Output of a DFT surrogate

ML-r²SCAN+rVV10 run on amorphous Si36Te49Se15 (remark: a learned potential made the glass) finished: formation energy = -0.06 eV/atom
an ML model of a learned potential run on amorphous Ga17Cd13Te34Se36 finished: density = 5.05 g/cm³
ML-r²SCAN run on Zr3CrAl2C2 (space group P3m1) finished: plasma frequency = 2.60 eV
ML-HSE06 run on Sr3TaMoO7 (strontium tantalum molybdenum oxide) (space group #71) finished: estimated band gap = 1.14 eV